- hexagonal KTaO₂ (space group P6̄m2): ML-DFT-r2SCAN mean lattice thermal conductivity with one isotope of each element at 300 K by the Boltzmann equation in r2SCAN 38 W/(m K)
- (001) orthorhombic Ta₃MoBrO₈F₃ surface (space group P2₁2₁2₁): ML-DFT-r2SCAN ionization energy 6.87 eV
- monoclinic La₄Ga₄H (space group Cm): ML-DFT-r2SCAN bulk modulus 53 GPa
- S₇₀Te₂₄Nb₆ glass: ML-DFT-r2SCAN (remark: a learned potential made the glass) static dielectric constant 12.6